Machine-learning estimates, not calculations

Compound	Functional	Remark	Interfacial work of separation [J m-2]
Fm-3m DyH2(111) on P63mc ZnS(10-10) [4H polytype]	surrogate r²SCAN+rVV10	this method failed a lab check: work of separation	1.24
rhombohedral bismuth(0001)/hexagonal SrPd₅(10-10) junction	surrogate r²SCAN+rVV10	-	2.19